Approximate values: calculated results with some random noise added.

Entry for ZnV2O6(201) [C2/m] with a TiC(100) [Fm-3m] overlayer (remark: this method failed a lab check: work of separation): approximate r2SCAN+rVV10 work of separation W_sep = about 0.82 J/m2.
Method: approximate r2SCAN+rVV10; property: work of separation W_sep; structure: Mg2Sn(111) [Fm-3m] with a TaO2(100) [P4_2/mnm] overlayer (remark: this method failed a lab check: work of separation); value: 1.4 J/m2.
For reference, the approximate r2SCAN+rVV10 work of separation W_sep for Ni(111) on Hf-ended SrHfO3(101) (orthorhombic perovskite structure) (remark: this method failed a lab check: a work of adhesion's change between two substrates) is about 1.9 J/m2.
Method: approximate r2SCAN+rVV10; property: work of separation W_sep; structure: Pd(111) on top of GaPO4(01−12) (remark: this method failed a lab check: a work of adhesion's change between two substrates); value: 0.78 J/m2.
What does approximate r2SCAN+rVV10 give for the work of separation W_sep of Im-3m Nb(110) on Pbcn CaB2O4(101) (remark: this method failed a lab check: work of separation)? 1.38 J/m2.
The entry for GdVO4(100) [I4_1/amd] with an InSe(0001) [R3m] overlayer records the approximate r2SCAN+rVV10 work of separation W_sep as about 0.01 J/m2.
For R-3m Sb(0001) on R-3m KHoS2(10-11) (remark: this method failed a lab check: work of separation), we find the approximate r2SCAN+rVV10 work of separation W_sep to be about 0.2 J/m2.
